crystal & symmetry & system & theory & remark & result \\
\hline
Al(100)/MnTe(0001) & - & - & ML-r²SCAN+rVV10 with HSE06 band edges & this method failed a lab check & electron injection barrier 0.7 eV \\
junction between AgSbO$_3$ and SrSnO$_3$ grown on KTaO$_3$(001) & - & - & an ML model of a dielectric-dependent hybrid+SOC & this method failed a lab check & valence band offset ΔE$_v$ (positive if lower in SrSnO$_3$) 1.3 eV \\
GaSiAsO$_5$ & R3, No. 146 & - & ML-r²SCANh & - & predicted energy band gap 5.7 eV \\
hafnium tungsten oxide HfW$_3$O$_8$ & P3m1, No. 156 & (11$\bar{2}$2) slab & ML-r2SCAN & - & IP 4.9 eV \\
crystalline Ag3Pd on amorphous ZrO2 & - & - & ML-r2SCAN & a learned potential made the glass & W$_{sep}$ (unrelaxed) 0.6 J/m^2 \\
ZnMoTeO$_6$ & P2$_1$2$_1$2, No. 18 & (001) slab, from the bulk band edges & ML-r2SCAN & - & IP 8.2 eV \\
Te$_4$Pd$_5$Pt$_5$Se$_4$ & P6$_3$, No. 173 & - & ML-r2SCAN & - & room-temperature resistivity 75 μΩ·cm \\
amorphous S22Ge26Te52 & - & - & ML-r²SCAN+rVV10 & a learned potential made the glass & formation energy 0.0 eV per atom \\